Approximate values from a learned model for real and hypothetical materials (not simulated directly):

Q: What does ML-r²SCAN give for monoclinic Mn4Fe3Al in C2/c, #15?
A: The Drude plasma frequency is 2.33 eV.